Estimated by a model fitted to DFT

Formula	Functional	Work of separation W_sep [J/m^2]
hexagonal Hf2S(0001) on a rock-salt InTe(111) substrate	ML-r2SCAN+rVV10	2.55